Surrogate-model predictions

formula & symmetry & system & functional & remark & result \\
\hline
rutile SnO2 & P42/mnm & Al on Sn's site next to Li on Sn's site & ML-predicted HSE & shallow levels aren't counted & transition level above valence band (0/-1) 1.21 eV \\
HfZrO4 & Pc & Be replacing Zr paired with In replacing Hf (BeZr–InHf), alloy in an ordered configuration & ML-estimated HSE & shallow levels aren't counted & transition level above valence band (-1/-3) 1.72 eV \\
beta-Ga2O3 & C2/m & K on Ga's site next to a vacancy of Ga & surrogate HSE & shallow levels aren't counted & transition level above valence band (0/-1) 1.71 eV \\
hexagonal BN & - & Cr interstitial paired with the Li interstitial (Cr_i–Li_i) & estimated HSE & shallow levels aren't counted & transition level above valence band (+2/+1) 2.44 eV \\
Si2N2O & Cmc2_1 & Cl replacing O paired with P replacing O (ClO–PO) & ML-HSE & shallow levels aren't counted & transition level above valence band (+1/0) 2 eV \\
2H-MoS2 & - & In replacing Mo paired with the H interstitial (In_Mo–H_i) & surrogate HSE & shallow levels aren't counted & transition level above valence band (0/-1) 0.03 eV \\
HfO2 & Pca21 & Be on Hf's site next to Sn on Hf's site & ML-predicted HSE & shallow levels aren't counted & transition level above valence band (0/-2) 1.45 eV \\
ZB GaAs & - & Sc replacing Ga paired with a vacancy on the Ga sublattice (ScGa–VGa) & estimated HSE & shallow levels aren't counted & transition level above valence band (-2/-3) 0.72 eV \\
zinc blende ZnS & F-43m & C interstitial paired with the H interstitial (C_i–H_i) & ML-HSE & shallow levels aren't counted & transition level above valence band (+1/0) 1.74 eV \\
alpha-quartz GeO2 & - & Na replacing Ge paired with the Cu interstitial (Na_Ge–Cu_i) & ML-predicted HSE & shallow levels aren't counted & transition level above valence band (+1/0) 1.47 eV \\
corundum (Al2O3) & - & N replacing O paired with Sb replacing Al (NO–SbAl) & ML-estimated HSE & shallow levels aren't counted & transition level above valence band (+3/+2) 0.47 eV \\
InGaZnO4 & P2/m & Sb replacing In paired with W replacing Zn (SbIn–WZn), alloy in an ordered configuration & ML-HSE & shallow levels aren't counted & transition level above valence band (+2/+1) 2.98 eV \\
cubic Y2O3 & - & B replacing Y paired with C replacing O (BY–CO) & ML-estimated HSE & shallow levels aren't counted & transition level above valence band (+2/+1) 3.61 eV \\
wurtzite GaN & P6_3mc & As replacing Ga paired with a vacancy on the Ga sublattice (AsGa–VGa) & surrogate HSE & shallow levels aren't counted & transition level above valence band (0/-1) 1.62 eV \\
bixbyite In2O3 & - & As replacing O paired with Cd replacing In (AsO–CdIn) & estimated HSE & shallow levels aren't counted & transition level above valence band (0/-1) 2.45 eV \\
MgO & Fm-3m & C replacing Mg paired with Ga replacing Mg (CMg–GaMg) & ML-predicted HSE & shallow levels aren't counted & transition level above valence band (-1/-2) 5.27 eV \\
HfSiO4 & I41/amd & Ge on Hf's site next to Zn on Hf's site & ML-HSE & shallow levels aren't counted & transition level above valence band (+1/0) 0.33 eV \\
ZrSiO4 & I41/amd & Cu on Zr's site next to Hf on Zr's site & ML-predicted HSE & shallow levels aren't counted & transition level above valence band (-1/-2) 2.06 eV \\
α-quartz SiO2 & - & I replacing O paired with the Cu interstitial (I_O–Cu_i) & ML-predicted HSE & shallow levels aren't counted & transition level above valence band (+2/0) 4.27 eV \\
rhombohedral LaAlO3 & - & Mo replacing La paired with the Cu interstitial (Mo_La–Cu_i) & ML-HSE & shallow levels aren't counted & transition level above valence band (+3/+2) 2.28 eV \\
cuprite (Cu2O) & - & Re replacing Cu paired with the vanadium interstitial & surrogate HSE & shallow levels aren't counted & transition level above valence band (+2/+1) 0.63 eV \\
wurtzite BeO & - & Si replacing O paired with Zn replacing Be (SiO–ZnBe) & surrogate HSE & shallow levels aren't counted & transition level above valence band (-2/-4) 9.15 eV \\
monoclinic ZrO2 & P21/c & K on Zr's site next to Ni on Zr's site & surrogate HSE & shallow levels aren't counted & transition level above valence band (-3/-5) 2.59 eV \\
wurtzite AlN & - & Mn replacing Al paired with Ti replacing Al (MnAl–TiAl) & ML-estimated HSE & shallow levels aren't counted & transition level above valence band (-1/-2) 5.53 eV \\